Estimated by a model fitted to DFT

According to ML-r2SCAN+rVV10, the Pt6Si5(001)/ZrTe5(010) interface has a work of separation of 0.83 J/m².